These notes report only estimates from a machine-learned model of what the named methods would give, not calculations or measurements. Some random noise has been added.

In this work, the minimum segregation energy (interface minus semiconductor interior, at the most favourable site) for substitutional Mg placed at the scandium monogermanide (CrB type)-on-silicon (110) interface (remark: an idealized interface) at the ML-r2SCAN level is -3.8 eV.
We report the ML-r2SCAN segregation energy (dopant energy at the best interface site minus that inside the semiconductor) for the N_i defect placed at the dinickel silicide-on-SiGe (001) interface (remark: an idealized interface) as -2.5 eV.
The E_b (neutral pair from neutral constituents, energy released on pairing) for a Bi substitutional adjacent to an Al interstitial defect (Bi_Si–Al_i) in silicon, according to ML-HSE06, is 0.19 eV.
For the relaxed separation work (lower of the values for leaving the impurity on the film or on the substrate) of tin (100) bonded to Ga-terminated Ti2GaC (0001) (211 MAX structure) with S at a coverage of 1/3 ML in between (remark: not checked against measurements), ML-r2SCAN yields 0.4 J/m2.
The association energy for neutral pair from neutral constituents (positive means attraction) obtained with ML-HSE06 for Mg replacing Si complexed with the Zr interstitial (Mg_Si–Zr_i) in zincblende SiGe (compositionally ordered alloy) is 2.2 eV.
We report the ML-r2SCAN+rVV10 relaxed film-substrate work of separation for platinum (001) deposited over 1.2e15 S atoms per square centimetre on O-terminated PdCoO2 (0001) (delafossite structure) (remark: this method has passed no lab check, and failed one on pairs that react) as 0.5 J/m2.
In ML-r2SCAN, the relaxed work of separation (cost per unit area of detaching the film, with the impurity on the more favourable face) associated with the interface between rhodium (001) and tin dioxide (110) (rutile structure) containing 9.3 Mg atoms per square nanometre (remark: not checked against measurements) is 2.1 J/m2.
